Values estimated by a neural network for real and hypothetical materials (not first-principles results):

[ML-r2SCAN+rVV10] D03 Fe3Si (110) deposited on hexagonal WN (0001) (remark: this method failed a lab check): work of separation = 5.85 J/m²